Machine-learning estimates, not calculations

estimated r2SCAN predicts that diffusing Ta interstitials in charge state +5 in La2O3 (hexagonal) has an energy barrier for diffusion (excluding formation) of 1.97 eV.